Machine-learning estimates for real and hypothetical materials (not calculations)

Bi(N3)3 in Cm, (130) surface
functional: ML-DFT-r2SCAN
IP: 6.9 eV

La3In3Pt7Se11 in F-43m, (111) surface
functional: ML-DFT-r2SCAN
work function Φ: 4.6 eV

HfOS in P213, Cl on S's site
functional: ML-r2SCAN with HSE06 band edges
remark: further charges may be stable
charge-state transition level (0/1+) referenced to the VBM: 3.9 eV

ZnIn10O16 in R3m
functional: ML-DFT-r2SCAN
κL (avg., isotopically pure, 300 K, r2SCAN-BTE): 8 W/m-K

Ge0.55Sr0.45Ox glass
functional: ML-DFT-r2SCAN
remark: a learned potential made the glass
ΔE_form: -2.6 eV/atom

crystalline Pd3Zr/ZrO2, interfacial oxygen 4.5 nm⁻²
functional: ML-DFT-r2SCAN
remark: a learned potential made the glass
unrelaxed work of separation: 4.1 J m-2

Ta4W3Ru in Pmmm, orthorhombic
functional: ML-DFT-r2SCAN
B0: 267 GPa

KGdMnTe3 in Cmcm, orthorhombic, V_Te^{0}, Te-rich
functional: ML-r2SCAN+rVV10
ΔEf: 3.4 eV

MgP2O6 in P-31m, trigonal
functional: ML-r2SCAN, averaged at 300 K, over all directions
⟨mh*⟩: 2.9 m₀

C6H15BaO13As3 in P-1, triclinic
functional: ML-r2SCAN+rVV10
me*: 2.1 m₀

Mg2Zr3O8 in P63mc, hexagonal, Mg and Zr on each other's sites, charge: 0
functional: ML-r2SCAN+U
ΔE for site exchange of a nearby atom pair: 0.3 eV

ScNi6Ge4Si2 in P6/mmm
functional: ML-DFT-r2SCAN
free-carrier plasma frequency: 4.1 eV

SrLa2FeS5 in I4/mcm, (100) surface
functional: ML-DFT-r2SCAN
γ_surf: 0.7 J m-2

GdPdAs in Pnma, orthorhombic
functional: ML-DFT-r2SCAN
elastic shear modulus: 51 GPa

ML MoSi2N4 supported on Sb(0001)
functional: ML-r2SCAN+rVV10
unrelaxed work of separation W_sep: 0.2 J m-2

CoCu7Al6 in R-3m, rhombohedral
functional: ML-DFT-r2SCAN
elastic shear modulus: 60 GPa

Ra2AgInO4 in P4/mmm, tetragonal
functional: ML-DFT-r2SCAN
static dielectric constant κ: 18

crystalline WN/HfSiO4, interfacial oxygen 2 nm⁻²
functional: ML-DFT-r2SCAN
remark: a learned potential made the glass; this method failed a lab check
WF_eff: 4.6 eV

K3BI6 in C2/m, monoclinic
functional: ML-DFT-r2SCAN
me*: 1.5 m₀

V2(AsO4)3 in P-1, triclinic
functional: ML-r2SCAN+U
remark: without LO-TO splitting
highest phonon wavenumber at q = 0 (without LO–TO splitting): 1005 cm-1

Cr3Pt/Al2O3
functional: ML-DFT-r2SCAN
remark: a learned potential made the glass
unrelaxed work of separation: 2.1 J m-2

Al-Si-O-N glass (cation ratio Al:Si = 53:47, N/(N+O) = 0.39)
functional: ML-DFT-r2SCAN
remark: a learned potential made the glass
ΔE_form: -2.2 eV/atom

Ti0.74B0.26Ox glass
functional: ML-r2SCAN+rVV10
remark: a learned potential made the glass
mass density: 3.5 g/cm3

RuO2 on Si(001), with segregated Se
functional: ML-DFT-r2SCAN
specific interfacial energy: -3.9 J m-2